Estimates, from a fitted model

Columns: ML-estimated linear thermal expansion coefficient [10⁻⁶/K]; ML-estimated fusion temperature [K]; ML-estimated Debye temperature Θ_D [kelvin]; ML-estimated thermal conductivity κ [W m⁻¹ K⁻¹]
Rb3F5 = 33.4 660 193 1.36
K24Ge136 = 14.7 780 275 8.8
Tm2Se5O13 = 19.3 930 270 1.48
AgNd(SO4)2 = 13.4 1100 332 1.23
Ce0.85Mn0.15B2Rh2C (space group I4/mmm) = 7.9 1800 404 8.9
SrTb2Se4 = 12.6 1800 228 1.51
Ag0.03Au0.97Fe = 15.7 1400 242 37.0
Zr2MgC = 7.6 1900 411 23.4
V3Ti7 (space group C2/m) = 9.3 1500 292 12.2
Mn0.83Cu0.58Ag0.6As0.99 = 17.8 1000 218 4.20
CoNiAg2Sb3F16 = 21.6 710 232 0.61
Ca4ErAl3O10 (space group Cm) = 7.9 2000 549 2.09
Fe0.95Co0.05 = 11.5 1700 457 62
Ga2SC = 6.3 1600 468 21.9
NdBe13 = 8.5 2000 902 45.6
K2NaCrHgF7 = 27.4 960 282 0.94
Cd0.77Mg0.23 = 29.1 640 188 70
Mo0.95W0.05 = 5.2 2800 450 143
anti-bixbyite triberyllium diphosphide = 8.4 2000 756 20.9
CuCoAuCr = 13.4 1300 289 24.9
RhN (rhodium mononitride) = 6.3 1700 457 51
TiMnAu1.6Ag2.4 = 14.5 1300 227 20.1
K0.5Na0.5TeF5 (space group Pbcm) = 31.3 610 218 0.80
K3AlSb2S8 = 26.6 850 194 0.92
BaIn0.75Ga1.25GeSe6 = 11.0 1100 205 0.57
FeW = 8.1 2100 385 17.0
Li2Mn(CrO4)2 = 15.0 1100 426 2.69
Ag4FeO3 = 12.2 1100 205 1.78
Zr2YV5O18 = 1.7 1500 380 2.99
ScRh3O6 (space group Cmmm) = 7.5 1800 488 9.0
Na0.94Ti0.45Ni0.55O2 = 11.7 1600 544 3.63
YZnSbO = 14.2 1700 262 2.41